The tabulated ML-estimated hardness of Ta0.52W0.48C is 14.3 gigapascals.

The tabulated ML-estimated shear modulus of LiTl2 is 9 GPa.

The tabulated ML-estimated bandgap of As0.7P0.3F3 is 6.03 eV.

The tabulated ML-estimated bandgap of Cs0.0672Tl0.7728InBr3 is 2.68 eV.

The tabulated ML-estimated out-of-plane lattice constant of TeOsP (P-62m) is 5.66 Å.

The tabulated ML-estimated bandgap of FeRb3Br5 is 3.02 eV.

The tabulated ML-estimated modulus of compression of Ba0.92Ni4Sb7.1Zn4.9 is 106 GPa.

The tabulated ML-estimated modulus of compression of Cr2Sr2O5 is 108 GPa.